Estimated by a model fitted to DFT

formula & functional & remark & result \\
\hline
P2/c ScTaO4(110) on Pna21 CdP2(100) & estimated r2SCAN+rVV10 & - & work per unit area to separate the interface into two free surfaces 0.5 J m⁻² \\
BeF$_2$ (10-10) on AlF$_3$ (01-12) & estimated r2SCAN+rVV10 & - & work per unit area to separate the interface into two free surfaces 2.1 J m⁻² \\
SrHg (110) on Pt (111) & estimated r2SCAN+rVV10 & - & work per unit area to separate the interface into two free surfaces 3.1 J m⁻² \\
BaMg$_2$Bi$_2$ (0001) on BeO (11-20) & estimated r2SCAN+rVV10 & - & work per unit area to separate the interface into two free surfaces 0.5 J m⁻² \\
TaN (10-11) [P-62m] on CoSn$_2$ (100) & estimated r2SCAN+rVV10 & - & work per unit area to separate the interface into two free surfaces 1.7 J m⁻² \\
Na (111) on LaCu$_2$ (10-11) & estimated r2SCAN+rVV10 & - & work per unit area to separate the interface into two free surfaces 0.9 J m⁻² \\
Ru (0001) coating on BaF$_2$ (110) & estimated r2SCAN+rVV10 & this method failed a lab check: a work of adhesion's change between two substrates & reversible work per unit area to separate the interface into two free surfaces 0.5 J m⁻² \\
Pd$_2$Si (11-21) on Ta$_5$Si$_3$ (110) & estimated r2SCAN+rVV10 & - & work per unit area to separate the interface into two free surfaces 3.9 J m⁻² \\
I-42m Cu2ZnSiTe4(001) on I4/mcm SrS2(001) & estimated r2SCAN+rVV10 & - & work per unit area to separate the interface into two free surfaces 0.8 J m⁻² \\
ScRh$_3$ (110) on Sb$_2$Te (0001) & estimated r2SCAN+rVV10 & - & work per unit area to separate the interface into two free surfaces 2.8 J m⁻² \\
Ca$_3$SnO (100) on BaSe (100) & estimated r2SCAN+rVV10 & - & work per unit area to separate the interface into two free surfaces 0.7 J m⁻² \\
LaMg$_2$ (111) on Ga (111) & estimated r2SCAN+rVV10 & - & work per unit area to separate the interface into two free surfaces 2.5 J m⁻² \\
fcc Co (100) on Rb$_2$PbCl$_6$ (100) & estimated r2SCAN+rVV10 & this method failed a lab check: work of separation & work per unit area to separate the interface into two free surfaces 0.5 J m⁻² \\
Ir (111) coating on Mo$_2$C (110) & estimated r2SCAN+rVV10 & this method has passed no lab check, and failed one on pairs that react & reversible work per unit area to separate the interface into two free surfaces 4.6 J m⁻² \\
HfMo$_2$ (100) on LaRh$_2$ (100) & estimated r2SCAN+rVV10 & - & work per unit area to separate the interface into two free surfaces 5.3 J m⁻² \\
Fm-3m HfC(100) on P42/mnm MgSb2O6(100) & estimated r2SCAN+rVV10 & this method failed a lab check: work of separation & work per unit area to separate the interface into two free surfaces 1.9 J m⁻² \\
LaMg$_2$ (111) on RuAs$_2$ (010) & estimated r2SCAN+rVV10 & this method failed a lab check: work of separation & work per unit area to separate the interface into two free surfaces 2.8 J m⁻² \\
PtCoO$_2$ (0001) on hexagonal ZnS (10-10) [4H polytype] & estimated r2SCAN+rVV10 & this method failed a lab check: work of separation & work per unit area to separate the interface into two free surfaces 2.6 J m⁻² \\
ZrN (100) on ScS (100) & estimated r2SCAN+rVV10 & - & work per unit area to separate the interface into two free surfaces 1 J m⁻² \\
TiC (100) on MnAs (10-11) & estimated r2SCAN+rVV10 & - & work per unit area to separate the interface into two free surfaces 1.8 J m⁻² \\
Pd$_7$Se$_4$ (110) on Zr$_2$Se (010) & estimated r2SCAN+rVV10 & - & work per unit area to separate the interface into two free surfaces 3.2 J m⁻² \\
ScPd$_3$ (110) on Cu (100) & estimated r2SCAN+rVV10 & - & work per unit area to separate the interface into two free surfaces 3.3 J m⁻² \\
Co$_2$Si (101) on Nb$_3$B$_2$ (111) & estimated r2SCAN+rVV10 & - & work per unit area to separate the interface into two free surfaces 5 J m⁻² \\
V (110) coating on Al$_2$SiO$_5$ (001) & estimated r2SCAN+rVV10 & this method failed a lab check: a work of adhesion's change between two substrates & reversible work per unit area to separate the interface into two free surfaces 1.8 J m⁻² \\
Re (10-11) on TiO$_2$ (101) [I4$_1$/amd] & estimated r2SCAN+rVV10 & this method failed a lab check: work of separation & work per unit area to separate the interface into two free surfaces 2.1 J m⁻² \\
Mo$_2$N (001) on TaRu (101) & estimated r2SCAN+rVV10 & - & work per unit area to separate the interface into two free surfaces 4.6 J m⁻² \\
β-W (110) on TiW (110) [bcc (110)] & estimated r2SCAN+rVV10 & - & work per unit area to separate the interface into two free surfaces 5.5 J m⁻² \\
P63/mmc LiO(10-10) on I4/mmm Ba2PbO4(001) & estimated r2SCAN+rVV10 & - & work per unit area to separate the interface into two free surfaces 0.8 J m⁻² \\
YB$_2$ (11-20) on TiO$_2$ (101) [P4$_2$/mnm] & estimated r2SCAN+rVV10 & this method failed a lab check: work of separation & work per unit area to separate the interface into two free surfaces 1.4 J m⁻² \\
P63/mmc Ti(0001) on Fm-3m SrF2(110) & estimated r2SCAN+rVV10 & this method failed a lab check: work of separation & work per unit area to separate the interface into two free surfaces 0.8 J m⁻² \\
Mo$_5$Si$_3$ (100) on Ba$_3$In$_2$O$_6$ (001) & estimated r2SCAN+rVV10 & this method failed a lab check: work of separation & work per unit area to separate the interface into two free surfaces 2.4 J m⁻² \\
TmIn$_3$ (110) on K$_3$AuO (110) & estimated r2SCAN+rVV10 & this method failed a lab check: work of separation & work per unit area to separate the interface into two free surfaces 0.9 J m⁻² \\